ML estimates for possibly hypothetical materials.

At the ML-r2SCAN+rVV10 level, Sn7Ag2Sr2 (space group R-3m, no. 166) shows a shear modulus of 17.8 GPa.
According to ML-r²SCAN, IrNbZr (space group Pnma, no. 62) has a shear modulus of 66 GPa.
At the ML-r²SCAN level, Sr16Ge15TaO48 (space group Fm-3m, no. 225) shows a shear modulus of 120 GPa.
At the ML-r²SCAN level, SnZnNbTi (space group Pmmm, no. 47) shows a shear modulus of 65 GPa.
According to ML-r²SCAN, RuCu7Y2Ba4O17 (space group Pmmm, no. 47) has a shear modulus of 62 GPa.
According to ML-r²SCAN, Al9Si10Sb3 (space group P42/n, no. 86) has a shear modulus of 42.4 GPa.
At the ML-r2SCAN+D4 level, SnTa5Se4 (space group Cmmm, no. 65) shows a shear modulus of 38.2 GPa.
At the ML-r²SCAN level, Sn32PdSi31 (space group P-43m, no. 215) shows a shear modulus of 35.5 GPa.
According to ML-GGA-PBEsol, Tl3Cu2Br6 (space group Immm) has a shear modulus of 7.9 GPa.
At the ML-r²SCAN level, SnSrC4O5 (space group C2, no. 5) shows a shear modulus of 15.5 GPa.
At the ML-r²SCAN level, ordered Ba3Sb0.5P1.5 (space group P21/m, no. 11) shows a shear modulus of 12.4 GPa.
According to ML-r²SCAN, CaTiN2 (space group I-42d) has a shear modulus of 40.1 GPa.